Estimates, from a fitted model

# ML-estimated bulk modulus [GPa]
tin beryllium oxide (SnBe₂O₄): 194
C₃N (space group P6̄m2, hexagonal): 42.9
nickel iridium oxide (Ni₂IrO₄): 186
samarium holmium oxide (Sm₀.₆Ho₁.₄O₃): 148
ZnGa₂N₀.₀₄O₃.₉₆: 194
indium gallium niobium telluride (In₀.₄₉₅₉Ga₀.₀₄₃₁Nb₃Te₄): 74
lanthanum cerium telluride (LaCe₂Te₇): 54
Be1.44Zn0.48Ti1.04O4 (space group Fd-3m): 186
yttrium manganese aluminum silicide (Y₄MnAl₆Si₆): 92
GaTi3C2 (space group P63/mmc): 174
yttrium titanium oxide (YTi₂O₅): 159
BrFe: 22.1
sodium calcium hydride (Na₂Ca₃H₈): 35.3
CoCs₃GeO₉Te₂: 36.6
Mo3Bi3.34Se3.66: 57
ErPbPt: 114
intermetallic CuSnRu₂: 201
Zr0.2Ti0.8ClO0.43: 51
caesium pertechnetate: 16.9
MgCu: 69
iron arsenide (Fe₃As): 121
intermetallic CeNb₅In₃Pd₂: 135
intermetallic Sm₀.₅Eu₀.₅: 15.8
NdZn2BrN2: 80
intermetallic Sn₀.₇Ni₀.₈₈₈Pd₁.₃₃₂Au₁.₀₈: 161
O₅Si₂Sr (space group C2/c, monoclinic): 128
intermetallic Tm₀.₇₉₀₅Sm₀.₁₃₉₅Pt₂: 182
FeI₂O₆: 41.5
KO₆Si₂W: 91
Cu₃H₄Na₂O₁₂P₄: 40.3
thulium yttrium arsenide (Tm₀.₅₆Y₀.₄₄As): 83
B₂Co₂Ga: 199